* Ca$_2$ScSbO$_6$ (space group P2$_1$/c, no. 14), Ag$_{Sc}$ center, in the growth that favours it most: ML-r2SCAN with HSE06 band edges (remark: further charges may be stable) formation energy with Fermi level in mid gap 1.1 eV
* Be$_3$BPON$_4$ (space group P2$_1$, no. 4), Cr$_{N}$ center: an ML model of the study of a defect (r2SCAN, against HSE06's band edges) (remark: further charges may be stable) defect's formation energy in mid-gap, under the growth that favours it 6.2 eV
* SiO$_2$ (space group P3$_2$21, no. 154), Sb$_{Si}$ center, in the growth that favours it most: ML-r2SCAN with HSE06 band edges (remark: further charges may be stable) formation energy with Fermi level in mid gap 2.2 eV
* Cu$_2$TiSe$_3$ (space group C2/m, no. 12), F$_{Se}$ center, in the growth that favours it most: ML-r2SCAN with HSE06 band edges (remark: further charges may be stable) formation energy with Fermi level in mid gap 1.3 eV
* Cu2CdTeP2S2 (space group Fmm2), N on P's site, in the growth that favours it most: ML-r2SCAN with HSE06 band edges (remark: further charges may be stable) formation energy with Fermi level in mid gap 2.3 eV
* Ba$_3$(BO$_3$)As (space group P6$_3$/mmc, no. 194), C$_{As}$ center, in the growth that favours it most: ML-r2SCAN with HSE06 band edges (remark: further charges may be stable) formation energy with Fermi level in mid gap 3.2 eV
* Be$_3$GeS$_5$ (space group C222$_1$, no. 20), Mn$_{Be}$ center, in the growth that favours it most: ML-r2SCAN with HSE06 band edges (remark: further charges may be stable) formation energy with Fermi level in mid gap 0.2 eV
* Cd5Se4S (space group P3m1), Ag on Cd's site: an ML model of the study of a defect (r2SCAN+rVV10, against HSE06's band edges, with one trapped carrier's self-interaction removed) (remark: further charges may be stable) defect's formation energy in mid-gap, under the growth that favours it 0.6 eV
* GaSb (space group P6$_3$mc, no. 186), Ni$_{Ga}$ center, in the growth that favours it most: ML-r2SCAN+rVV10 with HSE06 band edges (remark: further charges may be stable) formation energy with Fermi level in mid gap 1.2 eV
* double perovskite Ca$_2$InTaO$_6$, H$_{i}$ center: an ML model of the study of a defect (r2SCAN, against HSE06's band edges) (remark: further charges may be stable) defect's formation energy in mid-gap, under the growth that favours it 0.8 eV
* Cs$_2$SO$_4$ (space group Fddd, no. 70), V$_{O}$ center, in the growth that favours it most: ML-r2SCAN with HSE06 band edges (remark: further charges may be stable) formation energy with Fermi level in mid gap 0.6 eV
* ordered ZnTe$_{0.8}$S$_{0.2}$ (space group Imm2, no. 44), Cl$_{Te}$ center, in the growth that favours it most: ML-r2SCAN+rVV10 with HSE06 band edges (remark: further charges may be stable) formation energy with Fermi level in mid gap 0.7 eV
* BaSn$_3$O$_4$ (space group P$\bar{6}$2c, no. 190), N$_{i}$ center: an ML model of the study of a defect (r2SCAN, against HSE06's band edges) (remark: further charges may be stable) defect's formation energy in mid-gap, under the growth that favours it 3.3 eV
* Ba$_2$Si$_5$N$_8$ (space group Pmn2$_1$, no. 31), H$_{i}$ center: an ML model of the study of a defect (r2SCAN, against HSE06's band edges) (remark: further charges may be stable) defect's formation energy in mid-gap, under the growth that favours it 1.3 eV
* BiYS$_3$ (space group P2$_1$/m, no. 11), S$_{i}$ center, in the growth that favours it most: ML-r2SCAN+rVV10 with HSE06 band edges (remark: further charges may be stable) formation energy with Fermi level in mid gap 1.0 eV
* orthorhombic BiNbO$_4$, Ni$_{Nb}$ center: an ML model of the study of a defect (r2SCAN, against HSE06's band edges) (remark: further charges may be stable) defect's formation energy in mid-gap, under the growth that favours it 1.3 eV
* tetragonal Na4USe5 (space group I4/m, No. 87), point defect Na_U, in the growth limit that most favours this defect: ML-r2SCAN+rVV10 with HSE06 band edges (remark: further charges may be stable) formation energy with Fermi level in mid gap 2.3 eV
* Sr$_2$Ti$_2$GeN$_4$O$_{18}$ (space group P2$_1$/c, no. 14), V$_{O}$ center, in the growth that favours it most: ML-r2SCAN with HSE06 band edges (remark: further charges may be stable) formation energy with Fermi level in mid gap 1.2 eV
* CsHoCdTe$_3$ (space group Cmcm, no. 63), Ba$_{Cs}$ center, in the growth that favours it most: ML-r2SCAN+rVV10 with HSE06 band edges (remark: further charges may be stable) formation energy with Fermi level in mid gap 0.6 eV
* InSb (space group P6$_3$mc, no. 186), In$_{Sb}$ center, in the growth that favours it most: ML-r2SCAN+rVV10 with HSE06 band edges (remark: further charges may be stable) formation energy with Fermi level in mid gap 1.3 eV
* NaCaAlTeO6 (space group P1), Ca vacancy, in the growth that favours it most: ML-r2SCAN with HSE06 band edges (remark: further charges may be stable) formation energy with Fermi level in mid gap 2.5 eV
* Cs3OI (space group Pm-3m), interstitial H: an ML model of the study of a defect (r2SCAN, against HSE06's band edges) (remark: further charges may be stable) defect's formation energy in mid-gap, under the growth that favours it 0.2 eV
* ordered CuGaSe$_{1.5}$S$_{0.5}$ (space group C2, no. 5), H$_{i}$ center, in the growth that favours it most: ML-r2SCAN with HSE06 band edges (remark: further charges may be stable) formation energy with Fermi level in mid gap 1.9 eV
* KNaS$_2$O$_7$ (space group P$\bar{1}$, no. 2), Cl$_{O}$ center, in the growth that favours it most: ML-r2SCAN with HSE06 band edges (remark: further charges may be stable) formation energy with Fermi level in mid gap 1.9 eV
* α-PbO2-type MgF$_2$, Li$_{Mg}$ center, in the growth that favours it most: ML-r2SCAN with HSE06 band edges (remark: further charges may be stable) formation energy with Fermi level in mid gap -1.1 eV
* TiTaSbO6 (space group C2), Ti vacancy, in the growth that favours it most: ML-r2SCAN with HSE06 band edges (remark: further charges may be stable) formation energy with Fermi level in mid gap 2.7 eV
* ordered AgIn$_{0.5}$Ga$_{0.5}$S$_2$ (space group I$\bar{4}$, no. 82), N$_{S}$ center, in the growth that favours it most: ML-r2SCAN with HSE06 band edges (remark: further charges may be stable) formation energy with Fermi level in mid gap 3.1 eV
* ordered Sb$_2$Se$_{1.5}$S$_{1.5}$ (space group Pmc2$_1$, no. 26), Al$_{i}$ center: an ML model of the study of a defect (r2SCAN+rVV10, against HSE06's band edges) (remark: further charges may be stable) defect's formation energy in mid-gap, under the growth that favours it 0.9 eV
* MgCd2ZnSe4 (space group I-4), Al on Zn's site: an ML model of the study of a defect (r2SCAN+rVV10, against HSE06's band edges) (remark: further charges may be stable) defect's formation energy in mid-gap, under the growth that favours it -0.6 eV
* Al48Ge11SiO96 (space group C2/m), H on O's site, in the growth that favours it most: ML-r2SCAN with HSE06 band edges (remark: further charges may be stable) formation energy with Fermi level in mid gap 1.6 eV
* Ga4GeO8 (space group C2/m), S on Ga's site, in the growth that favours it most: ML-r2SCAN with HSE06 band edges (remark: further charges may be stable) formation energy with Fermi level in mid gap 1.2 eV
* ordered CdS$_{0.5}$Se$_{0.5}$ (space group I$\bar{4}$2d, no. 122), In$_{Cd}$ center, in the growth that favours it most: ML-r2SCAN+rVV10 with HSE06 band edges (remark: further charges may be stable) formation energy with Fermi level in mid gap -0.5 eV